Sc5ZrIn6 in Immm by ML-DFT (r2SCAN) → G-modulus 42.9 GPa
TiNi/Si(110) Schottky contact, with interfacial Ca by ML-r²SCAN with HSE06 band edges (remark: this method failed a lab check) → electron Schottky barrier 0.29 eV
dysprosium gallium vanadium oxide Dy2GaVO6 in #2 by ML-r²SCAN+U → G-modulus 82 GPa
NaAsS2 in #11 by ML-DFT (r2SCAN) → G-modulus 13.0 GPa